Predictions of a model fitted to DFT (not first-principles results).

compound, space group, system, method, WF [eV]
Hf4SnTe5(100) surface, C2/m, -, ML-r2SCAN+rVV10, 4.24
Li4Pm2SnAl(01-12) surface, R-3m, -, ML-r²SCAN, 2.77
YRhGe2, Cmcm, (130) surface, ML-r²SCAN, 4.12
GdNi4Au, F-43m, (100) surface, ML-r²SCAN, 4.28
Dy4GeTe3(100) surface, I4/mmm, -, ML-r²SCAN, 3.08
La2RhGa3(20-1) surface, Cm, -, ML-r²SCAN, 2.68
Zr2CuSi2(112) surface, C2/m, -, ML-r²SCAN, 4.27
Ba3Y21Sn28Ge14B2(011) surface, Imm2, -, ML-r²SCAN, 3.97
Hf3Al2(201) surface, P4/mbm, -, ML-r²SCAN, 4.16
Zr3Pd12Cd(112) surface, P4/mmm, -, ML-r²SCAN, 4.59
Sr8ZnAl2, C2/m, (11-2) surface, ML-r²SCAN, 2.64
InVSe2, P-6m2, (20-21) surface, ML-r²SCAN, 4.48